Machine-learning estimates, not calculations

With surrogate HSE06, we obtain for a missing hafnium atom neighboring an interstitial manganese atom in baddeleyite-type HfO2 (remark: shallow levels aren't counted) a (+/−) transition level above the valence band of 1.95 eV.
With ML-estimated HSE06, we obtain for B on Si's site next to N on Si's site in 4H-SiC (space group P63mc) (remark: shallow levels aren't counted) a (0/−) acceptor level above the valence band of 2.42 eV.
With estimated HSE06, we obtain for oxygen-site nitrogen neighboring zirconium-site sodium in m-ZrO2 (remark: shallow levels aren't counted) a (2+/+) double donor level above the valence band of 1.49 eV.
With ML-predicted HSE06, we obtain for oxygen-site fluorine neighboring silicon-site germanium in zircon-type ZrSiO4 (remark: shallow levels aren't counted) a (+/−) transition level above the valence band of 4.73 eV.
Calculations on interstitial Mn next to interstitial Ni in diamond cubic Si (space group Fd-3m) with ML-HSE06 (remark: shallow levels aren't counted) yield a (+/0) donor level above the valence band of 0.94 eV.
Calculations on oxygen-site arsenic neighboring aluminum-site titanium in α-Al2O3 with ML-estimated HSE06 (remark: shallow levels aren't counted) yield a (6+/5+) transition level above the valence band of 0.02 eV.
With surrogate HSE06, we obtain for gallium-site lanthanum neighboring an interstitial chlorine atom in hexagonal GaN (remark: shallow levels aren't counted) a (+/0) donor level above the valence band of 2.33 eV.
With estimated HSE06, we obtain for aluminum-site yttrium neighboring an interstitial chlorine atom in 2H-AlN (remark: shallow levels aren't counted) a (0/−) acceptor level above the valence band of 3.17 eV.
Calculations on an interstitial copper atom neighboring an interstitial sodium atom in α-quartz SiO2 (space group P3_221) with estimated HSE06 (remark: shallow levels aren't counted) yield a (2+/0) transition level above the valence band of 4.46 eV.
With estimated HSE06, we obtain for a gallium-on-arsenic antisite neighboring gallium-site titanium in zinc-blende GaAs (remark: shallow levels aren't counted) a (0/−) acceptor level above the valence band of 0.45 eV.